Machine-learning estimates, not calculations

Compound & Case & Functional & Binding energy Eb (positive = bound) for (Mg_Al-F_i)′ formed from Mg_Al′ + F_i^× [eV] \\
\hline
θ-alumina & pair made of a magnesium dopant on an aluminum site and fluorine at an interstitial site & ML-HSE06 & 0.52 \\